Estimated by a model fitted to DFT

Formula, Theory, Remark, Result
TiAl (101) deposited on tugarinovite-type WO2 (111), ML-predicted r2SCAN+rVV10, "this method has passed no lab check, and failed one on pairs that react", reversible work per unit area to separate the interface into two free surfaces 3 J m-2
cubic Pt (110)/cubic Pd3Sn (111) stack, ML-predicted r2SCAN+rVV10, -, work per unit area to separate the interface into two free surfaces 3.3 J m-2